Learned estimates of DFT results for known or invented materials:

Q: What does ML-r²SCAN+U give for the manganese iron nickel oxide Mn19Fe2Ni19O40 (space group P1, no. 1)?
A: The hole mass is 9.3 m0.

Task: estimate the ML-r²SCAN+rVV10 result for the rubidium copper neptunium sulfide Rb2CuNp3S8 (space group P1, no. 1).
Answer: hole mass 4.7 m0

Task: estimate the ML model of a calculation of effective masses (r²SCAN on HSE06's structure, without spin-orbit coupling) result for the scandium niobium oxide ScNbO4 (space group Cmmm, no. 65).
Answer: ⟨mh*⟩ 1.97 m0

Task: estimate the ML-r²SCAN+rVV10 result for Ba4AgO4Br (space group P4/n, no. 85).
Answer: hole mass 2.79 m0

Q: What does ML-r²SCAN+U give for Ni2Tl2Ti3LaTeO12 (space group P-1, no. 2)?
A: The hole mass is 4.8 m0.

Task: estimate the ML-r²SCAN+rVV10 result for Th2Te2SBr3 (space group P-1, no. 2).
Answer: hole mass 1.11 m0

Task: estimate the ML-r²SCAN+rVV10 result for LiRbKSbS4 (space group C2, no. 5).
Answer: hole mass 2.02 m0

Task: estimate the ML-r²SCAN+rVV10 result for K7O2BrCl2 (space group I4/mmm).
Answer: hole mass 1.76 m0

Task: estimate the ML-r²SCAN, averaged at 300 K, over all directions result for the iron rhodium oxide FeRhO3 (space group P6_3/mmc, no. 194).
Answer: ⟨mh*⟩ 3.6 m0

Task: estimate the ML-r²SCAN+rVV10 result for the calcium aluminum chloride CaAl2Cl8 (space group C2/m, no. 12).
Answer: hole mass 5.7 m0

Task: estimate the ML-r²SCAN+rVV10 result for Y8H12Cd2O11 (space group P-1, no. 2).
Answer: hole mass 2.69 m0

Task: estimate the ML-r²SCAN result for the cesium iron selenide CsFe4Se4 (space group Amm2, no. 38).
Answer: hole mass 5.1 m0